Estimated by a model fitted to DFT

{"compound": "rhombohedral Ni₃Se₂(10-11)/trigonal Ta₂C(01-11)", "method": "surrogate r²SCAN+rVV10", "W_sep [J/m²]": 2.39}
{"compound": "TiSi₂(111) [Fddd]/cubic CoGa(110)", "method": "surrogate r²SCAN+rVV10", "W_sep [J/m²]": 2.89}
{"compound": "hexagonal TiSe(10-10)/orthorhombic K₂S₃(010)", "method": "surrogate r²SCAN+rVV10", "remark": "this method failed a lab check: work of separation", "W_sep [J/m²]": 1.11}
{"compound": "cubic SrPd₂(111)/rhombohedral CaCO₃(10-14)", "method": "surrogate r²SCAN+rVV10", "remark": "this method failed a lab check: work of separation", "W_sep [J/m²]": 0.75}